Crystal; Space group; Theory; Atomic volume [Å^3/atom]
La3Si6Mo6Au3C4; I4mm; ML-r2SCAN; 16.3
ZnV₂Si₂₁O₄₈; C2; ML-r2SCAN+rVV10; 13.4
Mg4Au2Co; R-3m; ML-r2SCAN; 18.0
Zr₆CrTe₂; I4̄m2; ML-r2SCAN; 21.9